Machine-learning estimates for known or invented materials.

compound	space group	system	method	remark	result
Sn3InRh2 (010) surface	#42	-	ML-DFT (r2SCAN)	-	surface energy 0.9 J/m²
Li2BaSiSeO3	#1	-	ML-DFT (r2SCAN)	-	static dielectric constant 10
interface of KTaO3 with BiLuO3 on a (001) KTaO3 substrate	-	-	an ML model of a dielectric-dependent hybrid + SOC	this method failed a lab check	electron barrier from the first layer into the second 1.0 eV
Zn2TlRbS4 (010) surface	#23	-	ML-DFT (r2SCAN)	-	ionization energy 6.1 eV
ScNbN2	P63/mmc	-	ML-DD-r²SCANH	-	predicted band gap 0.5 eV
Au3Rh2ReFe5	#155	-	ML-DFT (PBEsol)	-	shear modulus 67 GPa
interface of GaSb with In0.6875Al0.3125P0.5Sb0.5 on a (001) GaSb substrate	-	-	ML-HSE06 + SOC	this method failed a lab check	electron barrier from the first layer into the second 0.0 eV
interface of AlxGa1−xP (x = 0.0625) with InxAl1−xP (x = 0.5625) on a (110) ZnS substrate	-	-	ML-HSE06 + SOC	this method failed a lab check	electron barrier from the first layer into the second -0.5 eV
O20H44Li2N4	#2	-	ML-r²SCAN+rVV10	-	hole mass 26 m_e
Nb3NaO8	#72	-	ML-GW (G0W0 from r²SCAN)	-	predicted band gap 3.9 eV
SbSF	Amm2	-	ML-r²SCAN+rVV10	-	formation energy -1.2 eV per atom
CuAgBaSiTe4 (100) surface	#82	-	ML-DFT (r2SCAN)	-	ionization energy 4.7 eV
amorphous Ge25Sb63P1Te11	-	-	ML-hybrid DFT (HSE06)	a learned potential made the glass	predicted gap without tail states 1.2 eV
Sr7Y	#225	-	ML-DFT (r2SCAN)	-	shear modulus 7 GPa
BaHgAsF	P4/nmm	Li on Hg's site	ML-r²SCAN with HSE06 band edges	further charges may be stable	transition level above valence band (0/-1) 0.0 eV
In4CuAc	#63	-	ML-DFT (r2SCAN)	-	plasma frequency 4.3 eV